These calculated values have been blurred a little, so none is exact

According to approximate HSE06, a zirconium atom occupying an aluminum site beside substitutional carbon on the nitrogen sublattice in wurtzite AlN (remark: at or just beyond a band edge in HSE06) has a transition level above valence band (-1/-2) of 6.15 eV.
According to approximate HSE06, Al on Ga's site next to S on O's site in β-Ga2O3 (C2/m) (remark: Al_Ga–S_O(+6) can rearrange into a lower defect; Al_Ga–S_O(+6) may not be converged; the host may rearrange around Al_Ga–S_O(+4); the host may rearrange around Al_Ga–S_O(+6)) has a transition level above valence band (+6/+4) of 0.46 eV.
At the approximate HSE06 level, substitutional C on the O site with substitutional N on the O site as its nearest neighbour in monoclinic HfO2 (remark: the host may rearrange around C_O–N_O(+5); a level of C_O–N_O may be missing) shows a location of ε(+5/+3) above the valence band edge of 1.93 eV.
At the approximate HSE06 level, the Si_N-Si_N complex in β-Si3N4 shows a location of ε(+2/0) above the valence band edge of 1.46 eV.
According to approximate HSE06, Re substituting for W in 2H-WSe2 (P63/mmc) (remark: the donor level of Re_W is probably too deep) has a E(0/-1) − E_VBM of 1.54 eV.
According to approximate HSE06, a single Mn interstitial directly beside Au occupying one Si site in diamond cubic Si (Fd-3m) (remark: Au_Si–Mn_i(+2) may not be converged; at or just beyond a band edge in HSE06) has a position of the +2/+1 level above the VBM of 0.32 eV.
At the approximate HSE06 level, N substituting for O directly beside the N-on-O substitution in InGaZnO4 (P2/m) (an ordered alloy) (remark: N_O–N_O(+4) can rearrange into a lower defect; N_O–N_O(+4) may not be converged; N_O–N_O(+3) may not be converged) shows a +4/+3 charge-state transition energy above the VBM of 1.5 eV.
According to approximate HSE06, F on O's site next to Hf on Al's site in θ-Al2O3 has a E(0/-1) − E_VBM of 5.63 eV.
At the approximate HSE06 level, Ge on Si's site next to N on O's site in α-quartz SiO2 shows a (0/-1) level measured from the valence band maximum of 3.52 eV.
At the approximate HSE06 level, the nearest-neighbour pair of C occupying one Si site and an empty Ge lattice site in zinc-blende SiGe (F-43m) (an ordered alloy) (remark: C_Si–v_Ge(0) can rearrange into a lower defect; C_Si–v_Ge(-1) can rearrange into a lower defect) shows a ε(0/-1) − E_V of 0.02 eV.
At the approximate HSE06 level, a Be vacancy beside Li on the Be site in wurtzite BeO (remark: Li_Be–v_Be can rearrange into a lower defect) shows a transition level above valence band (-1/-2) of 2.59 eV.
According to approximate HSE06, the nearest-neighbour configuration of the Ti_In substitutional defect and a single Ga atom replacing In in bixbyite In2O3 has a (+2/+1) level measured from the valence band maximum of -0.03 eV.
At the approximate HSE06 level, Y on La's site next to Y on La's site in hexagonal La2O3 shows a 0/-1 ionization level above the VBM of 5.07 eV.
According to approximate HSE06, Be in place of one Ga atom paired with a vacancy on the In site in CuAu-I ordered InGaAs2 (an ordered alloy) (remark: Be_Ga–v_In(-3) can rearrange into a lower defect; Be_Ga–v_In can rearrange into a lower defect; at or just beyond a band edge in HSE06) has a transition level for -2/-3 relative to the VBM of 0.62 eV.
According to approximate HSE06, a nearest-neighbor pair of F in place of one O atom and Al replacing a Si atom in zircon, ZrSiO4 has a +1/0 level, VBM-referenced of 0.38 eV.
According to approximate HSE06, a nearest-neighbor pair of Ca substituting for Ga and Ca in place of one Ga atom in wurtzite GaN (P63mc) has a transition level for -1/-2 relative to the VBM of 1.2 eV.
According to approximate HSE06, the nearest-neighbour pair of the Sc_Si substitutional defect and As occupying one Si site in 4H-SiC (P63mc) has a transition level above valence band (+1/0) of 0.34 eV.
According to approximate HSE06, the 1NN complex of the Y-on-Hf substitution with Al occupying one Si site in hafnon (HfSiO4) has a (-1/-2) level measured from the valence band maximum of 1.02 eV.
According to approximate HSE06, the V_Ga-V_P complex in zinc-blende GaP has a E(0/-2) − E_VBM of 0.48 eV.
According to approximate HSE06, Cd substituting for In next to Zn at a site normally held by In in cubic InP (F-43m) (remark: Cd_In–Zn_In(-1) may not be converged) has a position of the -1/-2 level above the VBM of 0.62 eV.
At the approximate HSE06 level, a nearest-neighbor pair of a Mg atom occupying a Cu site and Cl substituting for O in cuprite Cu2O (remark: Cl_O–Mg_Cu(0) can rearrange into a lower defect; Cl_O–Mg_Cu can rearrange into a lower defect) shows a +1/0 charge-state transition energy above the VBM of 0.58 eV.
According to approximate HSE06, Al in place of one Y atom paired with a vacancy on the O site in bixbyite Y2O3 has a thermodynamic charge transition level (+2/+1) from the valence band of 3.8 eV.
According to approximate HSE06, W on Mo's site next to a vacancy of Mo in 2H-MoS2 (P63/mmc) has a E(0/-1) − E_VBM of 0.19 eV.
According to approximate HSE06, Ga at a site normally held by As directly beside Cu on the Ga sublattice in zinc-blende GaAs (remark: Cu_Ga–Ga_As can rearrange into a lower defect) has a -1/-2 level, VBM-referenced of 0.73 eV.
According to approximate HSE06, Al on Ti's site next to interstitial H in anatase TiO2 has a thermodynamic charge transition level (+1/0) from the valence band of 0.32 eV.
According to approximate HSE06, Sr on the Zr site next to a Ta_Zr substitution in monoclinic ZrO2 (remark: the host may rearrange around Sr_Zr–Ta_Zr(+1)) has a transition level above valence band (+1/-1) of 1.21 eV.
At the approximate HSE06 level, a single B atom replacing N and C occupying one N site on neighbouring sites in hexagonal BN (remark: B_N–C_N(-3) may not be converged) shows a transition level for -2/-3 relative to the VBM of 5.86 eV.
At the approximate HSE06 level, substitutional N on the O site and N occupying one O site on neighbouring sites in rock-salt MgO shows a transition level above valence band (+2/-1) of 2.42 eV.